{"formula": "largely disordered ReTl on top of amorphous HfSiO4", "xc": "ML-r2SCAN meta-GGA", "remark": "a learned potential made the glass", "W_sep (unrelaxed) [J m-2]": 0.42}
{"formula": "Sn3Hf on top of amorphous HfO2", "xc": "ML-r2SCAN meta-GGA", "remark": "a learned potential made the glass", "W_sep (unrelaxed) [J m-2]": 1.06}
{"formula": "crystalline WTaC2 on top of amorphous ZrO2, with 4.5 interfacial O atoms per nm²", "xc": "ML-r2SCAN meta-GGA", "remark": "a learned potential made the glass", "W_sep (unrelaxed) [J m-2]": 3.23}
{"formula": "CaLa on top of amorphous HfSiO4", "xc": "ML-r2SCAN meta-GGA", "remark": "a learned potential made the glass", "W_sep (unrelaxed) [J m-2]": 2.83}
{"formula": "crystalline Ti3V on top of amorphous HfO2", "xc": "ML-r2SCAN meta-GGA", "remark": "a learned potential made the glass", "W_sep (unrelaxed) [J m-2]": 4.46}
{"formula": "crystalline AlV on top of amorphous Al2O3, with 2 interfacial O atoms per nm²", "xc": "ML-r2SCAN meta-GGA", "remark": "a learned potential made the glass", "W_sep (unrelaxed) [J m-2]": 1.99}
{"formula": "Mo3Re on top of amorphous SiO2", "xc": "ML-r2SCAN meta-GGA", "remark": "a learned potential made the glass", "W_sep (unrelaxed) [J m-2]": 1.82}
{"formula": "Ni3Pt on top of amorphous Al2O3", "xc": "ML-r2SCAN meta-GGA", "remark": "a learned potential made the glass", "W_sep (unrelaxed) [J m-2]": 1.54}
{"formula": "Al3Zr on top of amorphous ZrO2", "xc": "ML-r2SCAN meta-GGA", "remark": "a learned potential made the glass", "W_sep (unrelaxed) [J m-2]": 2.10}
{"formula": "IrLu on top of amorphous ZrO2", "xc": "ML-r2SCAN meta-GGA", "remark": "a learned potential made the glass", "W_sep (unrelaxed) [J m-2]": 3.77}
{"formula": "YW on top of amorphous HfO2", "xc": "ML-r2SCAN meta-GGA", "remark": "a learned potential made the glass", "W_sep (unrelaxed) [J m-2]": 3.36}
{"formula": "crystalline MoAgC2 on amorphous Al2O3", "xc": "ML-r2SCAN meta-GGA", "remark": "a learned potential made the glass", "W_sep (unrelaxed) [J m-2]": 1.23}
{"formula": "TlPb on amorphous Al2O3", "xc": "ML-r2SCAN meta-GGA", "remark": "a learned potential made the glass", "W_sep (unrelaxed) [J m-2]": 0.25}
{"formula": "crystalline Ta3HfN4 on amorphous Al2O3", "xc": "ML-r2SCAN meta-GGA", "remark": "a learned potential made the glass", "W_sep (unrelaxed) [J m-2]": 1.04}
{"formula": "crystalline Zr3TaN4 on top of amorphous SiO2", "xc": "ML-r2SCAN meta-GGA", "remark": "a learned potential made the glass", "W_sep (unrelaxed) [J m-2]": 0.50}
{"formula": "crystalline Mo3Zr on top of amorphous ZrO2, with 7 interfacial O atoms per nm²", "xc": "ML-r2SCAN meta-GGA", "remark": "a learned potential made the glass", "W_sep (unrelaxed) [J m-2]": 3.25}
{"formula": "MoTl on top of amorphous SiO2", "xc": "ML-r2SCAN meta-GGA", "remark": "a learned potential made the glass", "W_sep (unrelaxed) [J m-2]": 0.14}
{"formula": "crystalline MoTaN2 on amorphous HfSiO4", "xc": "ML-r2SCAN meta-GGA", "remark": "a learned potential made the glass", "W_sep (unrelaxed) [J m-2]": 0.91}
{"formula": "crystalline PbC on amorphous Al2O3 with 4.5 O/nm² between them", "xc": "ML-r2SCAN meta-GGA", "remark": "a learned potential made the glass", "W_sep (unrelaxed) [J m-2]": 1.97}
{"formula": "largely disordered BeW on top of amorphous ZrO2, with 4.5 interfacial O atoms per nm²", "xc": "ML-r2SCAN meta-GGA", "remark": "a learned potential made the glass", "W_sep (unrelaxed) [J m-2]": 3.20}
{"formula": "crystalline Co3Ru on top of amorphous ZrO2", "xc": "ML-r2SCAN meta-GGA", "remark": "a learned potential made the glass", "W_sep (unrelaxed) [J m-2]": 1.74}
{"formula": "PdTi on top of amorphous Al2O3", "xc": "ML-r2SCAN meta-GGA", "remark": "a learned potential made the glass", "W_sep (unrelaxed) [J m-2]": 2.48}
{"formula": "SrRu on top of amorphous HfO2", "xc": "ML-r2SCAN meta-GGA", "remark": "a learned potential made the glass", "W_sep (unrelaxed) [J m-2]": 2.32}
{"formula": "largely disordered IrLu on top of amorphous HfO2, with 7 interfacial O atoms per nm²", "xc": "ML-r2SCAN meta-GGA", "remark": "a learned potential made the glass", "W_sep (unrelaxed) [J m-2]": 4.25}
{"formula": "Pd3In on amorphous ZrO2", "xc": "ML-r2SCAN meta-GGA", "remark": "a learned potential made the glass", "W_sep (unrelaxed) [J m-2]": 0.90}
{"formula": "AgMn on top of amorphous ZrO2", "xc": "ML-r2SCAN meta-GGA", "remark": "a learned potential made the glass", "W_sep (unrelaxed) [J m-2]": 0.58}
{"formula": "Ag3Mo on top of amorphous HfO2, with 2 interfacial O atoms per nm²", "xc": "ML-r2SCAN meta-GGA", "remark": "a learned potential made the glass", "W_sep (unrelaxed) [J m-2]": 1.79}
{"formula": "Zr3Pb on top of amorphous HfO2", "xc": "ML-r2SCAN meta-GGA", "remark": "a learned potential made the glass", "W_sep (unrelaxed) [J m-2]": 2.40}
{"formula": "AlTc on top of amorphous HfO2", "xc": "ML-r2SCAN meta-GGA", "remark": "a learned potential made the glass", "W_sep (unrelaxed) [J m-2]": 2.31}
{"formula": "BePt on top of amorphous SiO2", "xc": "ML-r2SCAN meta-GGA", "remark": "a learned potential made the glass", "W_sep (unrelaxed) [J m-2]": 1.20}
{"formula": "Zn3Re on top of amorphous HfO2", "xc": "ML-r2SCAN meta-GGA", "remark": "a learned potential made the glass", "W_sep (unrelaxed) [J m-2]": 1.06}
{"formula": "MgMo on top of amorphous ZrO2, with 4.5 interfacial O atoms per nm²", "xc": "ML-r2SCAN meta-GGA", "remark": "a learned potential made the glass", "W_sep (unrelaxed) [J m-2]": 3.28}